Estimated by a model fitted to DFT

At the ML-predicted HSE06 level, Sr replacing Ca next to interstitial H in fluorite calcium difluoride shows a binding energy for neutral pair from neutral constituents (isolated defects minus complex) of 0.04 eV.

According to ML-HSE06, Ag replacing C next to Pd replacing Si in 3C-carborundum (remark: shallow levels aren't counted) has a charge-state transition level (0/-1) referenced to the VBM of 1.18 eV.